Surrogate-model predictions

ML-r2SCAN+rVV10 run on Pm-3m PrMg(100) on I4/mmm In(110) finished: W_sep = 1.98 J/m²
ML-r2SCAN+rVV10 run on Th(110)/K2PtS2(011) interface (remark: this method failed a lab check: work of separation) finished: W_sep = 0.83 J/m²
ML-r2SCAN+rVV10 run on BaF2(110)/c-BN(110) interface finished: W_sep = 0.82 J/m²
ML-r2SCAN+rVV10 run on Ta2B(101)/LiNbO2(0001) interface (remark: this method failed a lab check: work of separation) finished: W_sep = 1.23 J/m²
ML-r2SCAN+rVV10 run on RuAl(110)–Ti2N(101) (anti-rutile structure) interface (remark: this method has passed no lab check, and failed one on pairs that react) finished: W_sep = 3.62 J/m²
ML-r2SCAN+rVV10 run on Pm-3n Nb3Pt(111) on R-3m YOF(0001) (remark: this method failed a lab check: work of separation) finished: W_sep = 1.02 J/m²
ML-r2SCAN+rVV10 run on TiSe(10-10)/MoC(11-20) interface finished: W_sep = 2.39 J/m²
ML-r2SCAN+rVV10 run on TaO2(100)/bcc W(111) interface finished: W_sep = 2.3 J/m²
ML-r2SCAN+rVV10 run on Ir(001)–CaO(110) (rock salt structure) interface (remark: this method failed a lab check: a work of adhesion's change between two substrates) finished: W_sep = 2 J/m²
ML-r2SCAN+rVV10 run on V2GaC(0001)/NdPt2(110) interface finished: W_sep = 4.07 J/m²
ML-r2SCAN+rVV10 run on Mo2C(101)/Nb3Se4(11-20) interface finished: W_sep = 2.16 J/m²
ML-r2SCAN+rVV10 run on Bi(01-12)/HfB2(10-11) interface finished: W_sep = 1.76 J/m²
ML-r2SCAN+rVV10 run on Pnnm PtGe2(110) on Pm-3m ScRh3(100) finished: W_sep = 3.89 J/m²
ML-r2SCAN+rVV10 run on SrCl2(111)/RbH(100) interface finished: W_sep = 0.21 J/m²
ML-r2SCAN+rVV10 run on I4/mcm Ta2Ni(110) on Pa-3 RuSe2(100) (remark: this method failed a lab check: work of separation) finished: W_sep = 3.45 J/m²
ML-r2SCAN+rVV10 run on Ir(111)–Ta2B(101) (CuAl2 structure) interface (remark: this method has passed no lab check, and failed one on pairs that react) finished: W_sep = 5.41 J/m²